crystal, symmetry, functional, enthalpy of formation [eV/atom]
Fe7Hf3Si4, C2/m, ML-DFT-r2SCAN, -0.5
SSe2Y2, R-3m, ML-DFT-r2SCAN, -2.2
Ir4La2Nb3Ni, P4/m, ML-DFT-r2SCAN, -0.6
GeInPt5, P4/mmm, ML-DFT-r2SCAN, -0.4
CuHg2InSe4, Cm, ML-DFT-r2SCAN, -0.4
Al5Mn7Ni4, P4mm, ML-DFT-r2SCAN, -0.3
AgH12C18BrN5, P21, ML-r2SCAN+rVV10, 0.1
Rb2PdBrCl3, Amm2, ML-r2SCAN+rVV10, -1.6